Surrogate-model predictions

According to surrogate r2SCAN+rVV10, GdGaO3 (001)/AgAlTe2 (110) has an ideal work of separation of 0.7 J m⁻².
At the surrogate r2SCAN+rVV10 level, Ag (100)/KZnF3 (110) (remark: this method failed a lab check: work of separation) shows an ideal work of separation of 0.5 J m⁻².
At the surrogate r2SCAN+rVV10 level, Pt (111) deposited on HfSi2 (111) (C49 type) (remark: this method has passed no lab check, and failed one on pairs that react) shows an ideal work of separation of 4.5 J m⁻².
At the surrogate r2SCAN+rVV10 level, CuPd (110) deposited on Si3N4 (10−10) (β-silicon nitride structure) (remark: this method failed its lab check) shows an ideal work of separation of 2.3 J m⁻².
At the surrogate r2SCAN+rVV10 level, NiGe (101)/MoSi2 (001) shows an ideal work of separation of 3.1 J m⁻².
According to surrogate r2SCAN+rVV10, ThTe (110)/LiTl (110) has an ideal work of separation of 1.2 J m⁻².
At the surrogate r2SCAN+rVV10 level, Nb3B4 (001)/Ta2Se3 (10-1) shows an ideal work of separation of 2 J m⁻².
According to surrogate r2SCAN+rVV10, LaInO3 (001)/Bi2O2Se (103) has an ideal work of separation of 1.1 J m⁻².
At the surrogate r2SCAN+rVV10 level, In (101)/CoGe (110) shows an ideal work of separation of 2.4 J m⁻².
At the surrogate r2SCAN+rVV10 level, R-3m CdCN2(01-12) on I-42m Cu2ZnGeS4(001) shows an ideal work of separation of 0.6 J m⁻².
At the surrogate r2SCAN+rVV10 level, Im-3m Li(110) on Pnma Ru2Si(010) shows an ideal work of separation of 2.4 J m⁻².
At the surrogate r2SCAN+rVV10 level, Nb2GaC (10-10)/VN (100) shows an ideal work of separation of 1.9 J m⁻².